Machine-learning estimates for real and hypothetical materials.

niobium cobalt aluminum antimonide (Nb2Co2AlSb) in I-42d was studied in ML-r²SCAN, where its cohesive energy per atom equals 5.11 eV per atom.
Ge3 Na3 O14 Sb1 Si2 in P321 was studied in ML-r²SCAN, where its cohesive energy per atom equals 5.09 eV per atom.
Within ML-r²SCAN+rVV10, Cs3 Fe4 In4 S14 Se8 in Cm is found to have a cohesive energy per atom of 3.61 eV per atom.
Within ML-r²SCAN+rVV10, Ni7 Rh2 Si8 Ta6 in Im-3m is found to have a cohesive energy per atom of 6.47 eV per atom.
Sc5Co2Ni in I4/mcm was studied in ML-r²SCAN, where its cohesive energy per atom equals 4.51 eV per atom.
Co2 Pb3 Pd11 S5 Y4 in I4/mmm was studied in ML-r²SCAN, where its cohesive energy per atom equals 4.64 eV per atom.
Within ML-r²SCAN, Rb1 S6 Ta1 Te1 in P312 is found to have a cohesive energy per atom of 3.84 eV per atom.
Mn3Au in Cmcm was studied in ML-r²SCAN, where its cohesive energy per atom equals 3.43 eV per atom.
Within ML-r²SCAN, neptunium scandium gallium silicide (NpSc5GaSi14) in Fm-3m is found to have a cohesive energy per atom of 4.79 eV per atom.
K2 Li4 S8 Sb1 V1 in P-4m2 was studied in ML-r²SCAN+rVV10, where its cohesive energy per atom equals 3.66 eV per atom.
manganese vanadium oxide (MnV2O6) in C2/c was studied in ML-r²SCAN, where its cohesive energy per atom equals 5.73 eV per atom.
Within ML-r²SCAN, Na2V3Cr3Ge11 in Fmmm is found to have a cohesive energy per atom of 3.71 eV per atom.
Within ML-r²SCAN, the V-Sc-Rh compound V4Sc3Rh in P4/mmm is found to have a cohesive energy per atom of 4.70 eV per atom.
Within ML-r²SCAN, Rh3IrCu4 in I4/mmm is found to have a cohesive energy per atom of 4.82 eV per atom.
Within ML-r²SCAN, the Ti-Nb-Pt compound TiNb14Pt in Cmmm is found to have a cohesive energy per atom of 6.41 eV per atom.
Within ML-r²SCAN, lanthanum osmium oxide (La3OsO) in Pnma is found to have a cohesive energy per atom of 5.99 eV per atom.